{"compound": "CdZnO2", "space_group": "Pna21", "system": "Cl on O's site, in the growth that favours it most", "method": "ML-r2SCAN with HSE06 band edges", "remark": "further charges may be stable", "defect formation energy E^f for a mid-gap Fermi level [eV]": -0.6}
{"compound": "monoclinic SmPu₂CuAs₃O₁₂", "space_group": "No. 9", "method": "ML-r2SCAN", "CBM effective mass [m₀]": 21}
{"compound": "I4/mmm Y2BiO2(101) on P63/mmc MoS2(0001)", "method": "ML-r2SCAN+rVV10 with HSE06 band edges", "remark": "this method failed a lab check", "n-type barrier height [eV]": 0.4}
{"compound": "cubic Au₆RuTe₂(111)", "space_group": "No. 225", "method": "ML-r2SCAN+rVV10", "workfunction [eV]": 5.0}